Machine-learning estimates, not calculations

Q: What does ML-predicted HSE06 give for Mg at a site normally held by Zn as a nearest neighbour of N substituting for Te in zinc-blende ZnTe?
A: The binding energy (positive if they attract) (Fermi level at mid-gap) is 0.51 eV.

Task: estimate the surrogate HSE06 result for a complex of substitutional C and a vanadium interstitial defect in diamond cubic silicon.
Answer: pair binding energy (positive if bound) for (C(Si)-vanadium(i))^1+ from C(Si)^0 + vanadium(i)^1+ 0.08 eV

Q: What does surrogate HSE06 give for B on Si's site next to interstitial Fe in 4H-SiC (P63mc)?
A: The binding energy of the complex formed via B_Si(-1) + Fe_i(+2) → B_Si–Fe_i(+1) is 2.37 eV.

Q: What does ML-HSE06 give for the Sc_Zn substitutional defect adjacent to one K atom in an interstitial position in wurtzite ZnO?
A: The binding energy (Fermi level at mid-gap) is -0.44 eV.

Task: estimate the surrogate HSE06 result for Na at an interstitial site paired with an interstitial Cu atom at nearest-neighbour distance in bulk 2H-WS2 (remark: shallow levels aren't counted).
Answer: E(+1/0) − E_VBM 0.87 eV

Task: estimate the surrogate HSE06 result for Sr on Hf's site next to interstitial Cr in ferroelectric orthorhombic HfO2 (remark: shallow levels aren't counted).
Answer: transition level above valence band (-1/-2) 4.21 eV

Task: estimate the ML-hybrid DFT (HSE06) result for a hydrogen interstitial complexed with a vanadium interstitial in 2H-MoS2 (remark: shallow levels aren't counted).
Answer: E(0/+) - E_VBM 1.05 eV

Task: estimate the ML-predicted HSE06 result for a Hf atom occupying a Ca site paired with a vacant F site in CaF2 (Fm-3m).
Answer: binding energy of the pair in charge state -2 0.38 eV

Q: What does estimated r2SCAN give for the +4 state of interstitially diffusing Mn in HfSiO4 (zircon-type)?
A: The migration enthalpy is 0.91 eV.

Q: What does surrogate r2SCAN give for Si_Cd bound to a nearest-neighbour Cd vacancy [0] in zinc-blende CdTe?
A: The rate-limiting migration barrier is 1.88 eV.

Task: estimate the ML-predicted HSE06 result for substitutional chlorine on the nitrogen sublattice next to an aluminum interstitial in wurtzite AlN (P63mc).
Answer: binding energy (positive if they attract) (Cl_N(+2) + Al_i(+2) → Cl_N–Al_i(+4)) -1.9 eV

Task: estimate the ML-HSE06 result for a vacant zirconium site beside a calcium atom occupying a zirconium site in monoclinic ZrO2 (P21/c).
Answer: binding energy in the neutral charge state 1.23 eV